Machine-learning estimates, not calculations

Task: estimate the estimated HSE06 result for Zr-vacancy-assisted migration of Zr-site Fe in monoclinic zirconia (q=-3).
Answer: migration barrier 2.74 eV

Task: estimate the ML-estimated HSE06 result for a W_Sr-Cuᵢ pair in tetragonal strontium titanate (space group I4/mcm).
Answer: binding energy (positive if they attract) (between neutral defects) 0.74 eV

Task: estimate the surrogate HSE06 result for a Hᵢ-Nᵢ pair in α-alumina (remark: shallow levels aren't counted).
Answer: transition level above valence band (+1/0) 2.28 eV

Task: estimate the ML-predicted HSE06 result for a S_O-Si_O pair in β-gallium oxide (space group C2/m) (remark: shallow levels aren't counted).
Answer: transition level below conduction band (0/-2) 0.29 eV

Q: What does surrogate HSE06 give for a C_Mg-Ga_O pair in magnesium oxide?
A: The binding energy (positive if they attract) (C_Mg(+2) + Ga_O(+3) → C_Mg–Ga_O(+5)) is 1.16 eV.

Q: What does estimated r2SCAN give for Ag migration by the interstitial mechanism in GaN (space group P63mc) (wurtzite, charge +1)?
A: The migration barrier is 0.76 eV.

Task: estimate the estimated HSE06 result for a S_Si-Mnᵢ pair in silicon (remark: shallow levels aren't counted).
Answer: transition level below conduction band (+2/+1) 1.02 eV

Q: What does ML-estimated HSE06 give for Be on Y's site next to Na on Y's site in cubic Y2O3 (space group Ia-3)?
A: The binding energy (positive if they attract) (Be_Y(-1) + Na_Y(-2) → Be_Y–Na_Y(-3)) is -0.28 eV.